Machine-learning estimates, not calculations

ML-predicted r2SCAN+rVV10 run on holmium monotelluride (100) [Fm-3m]/yttrium monoselenide (100) [Fm-3m] junction finished: ideal work of separation (W_sep) = 0.63 J m⁻²
ML-predicted r2SCAN+rVV10 run on NbIr3(100) [Pm-3m]/yttrium scandate (001) [Pnma] junction (remark: this method failed a lab check: work of separation) finished: ideal work of separation (W_sep) = 2.28 J m⁻²
ML-predicted r2SCAN+rVV10 run on C2/m BiSe2(10-1) on I4/mmm PbF4(001) finished: ideal work of separation (W_sep) = 1.85 J m⁻²
ML-predicted r2SCAN+rVV10 run on titanium(0001)/tungsten trioxide (001) (remark: this method failed a lab check: a work of adhesion's change between two substrates) finished: separation work = 3.78 J m⁻²
ML-predicted r2SCAN+rVV10 run on tantalum triselenide (001) [P21/m]/gallium nitride (10-10) [P63mc] junction (remark: this method failed a lab check: work of separation) finished: ideal work of separation (W_sep) = 0.59 J m⁻²
ML-predicted r2SCAN+rVV10 run on Pd3B(010) [Pnma]/lanthanum aluminate (0001) [R-3c] junction (remark: this method failed a lab check: work of separation) finished: ideal work of separation (W_sep) = 1.24 J m⁻²
ML-predicted r2SCAN+rVV10 run on ferric oxide (0001) [R-3c]/zinc metatitanate (0001) [R-3] junction finished: ideal work of separation (W_sep) = 1.84 J m⁻²
ML-predicted r2SCAN+rVV10 run on niobium-tin(110) [Pm-3n]/Y3TaO7(100) [C2221] junction (remark: this method failed a lab check: work of separation) finished: ideal work of separation (W_sep) = 2.13 J m⁻²
ML-predicted r2SCAN+rVV10 run on P63/mmc Be(10-11) on Cmcm ZrSi2(001) finished: ideal work of separation (W_sep) = 2.45 J m⁻²
ML-predicted r2SCAN+rVV10 run on zirconium diselenide (0001) [P-3m1]/barium disilicate (100) [Pnma] junction finished: ideal work of separation (W_sep) = 0.23 J m⁻²
ML-predicted r2SCAN+rVV10 run on hafnium carbide (100) [Fm-3m]/silver(III) oxide (010) [Fdd2] junction (remark: this method failed a lab check: work of separation) finished: ideal work of separation (W_sep) = 5.52 J m⁻²
ML-predicted r2SCAN+rVV10 run on vanadium(110) [Im-3m]/LaGa2(10-12) [P6/mmm] junction finished: ideal work of separation (W_sep) = 3.1 J m⁻²